Predictions of a model fitted to DFT for real and hypothetical materials:

compound	space group	functional	result
ordered Ga0.5In0.5Sb	I-42d	ML-r²SCAN+rVV10	energy of the next conduction band above the lowest one 0.72 eV
Y3SbAs2	Immm	ML-r²SCAN+rVV10	E_coh per atom 5.33 eV atom⁻¹
SiOTe	Cc	ML-DFT-r2SCAN	r2SCAN band gap without spin-orbit coupling 1.81 eV
Y2GdBr3O3	Pbcm	ML-r²SCAN and r²SCAN+rVV10	highest LO frequency of the IR-active modes 617 cm⁻¹
Ti31Ta2ScN32O3	C2/m	ML-DFT-r2SCAN	E_coh per atom 6.71 eV atom⁻¹
TaNi4Ag	F-43m	ML-DFT-r2SCAN	volume per atom 12.4 Å³ per atom
AgBe2AlS4	I-42m	ML-DFT-r2SCAN	bulk modulus B 85 GPa
lanthanum yttrium nickel arsenide (La2YNi3As3)	Cc	ML-DFT-r2SCAN	interband part of Im ε(ω) at a photon energy of 0.5 eV 22.9